Estimated by a model fitted to DFT

Within estimated hybrid DFT (HSE06), As migration by the interstitial mechanism in YF3 (Pnma) (orthorhombic, charge +5) is found to have a migration barrier of 2.37 eV.
Within ML-estimated DFT (r2SCAN), P migration by the vacancy mechanism in Al2O3 (R-3c) (corundum, on O's site, paired with a vacancy of O, charge +3) is found to have a migration barrier of 2.38 eV.
Within ML-predicted DFT (r2SCAN), migration of the Te(N)–V(N) pair in rock-salt titanium nitride is found to have a migration barrier of 4.03 eV.
Within ML-hybrid DFT (HSE06), F migration by the interstitial mechanism in CdTe (F-43m) (zinc-blende, charge +1) is found to have a migration barrier of 1.13 eV.
Within ML-predicted DFT (r2SCAN), migration of the Si(As)–V(As) pair in zinc-blende gallium arsenide (doubly negative) is found to have a migration barrier of 2.68 eV.
Interstitial indium (Inᵢ) diffusion in wurtzite beryllium oxide (singly positive) was studied in surrogate hybrid DFT (HSE06), where its migration barrier equals 0.93 eV.
Interstitial chromium (Crᵢ) diffusion in zinc-blende ZnTe (net charge 0) was studied in ML-DFT (r2SCAN), where its migration barrier equals 0.56 eV.
Mg migration by the interstitial mechanism in HfO2 (Pca21) (polar orthorhombic, charge 0) was studied in estimated DFT (r2SCAN), where its migration barrier equals 1.9 eV.